Estimates for ideal, clean interfaces

RuAl(110) on TaC(110) (rock salt structure) was studied in estimated r2SCAN+rVV10 (remark: this method has passed no lab check, and failed one on pairs that react), where its work of separation (WoS) equals 4.5 J/m2.
ZrSi2(021)/ZrRu(110) was studied in estimated r2SCAN+rVV10, where its work of interfacial separation equals 3.6 J/m2.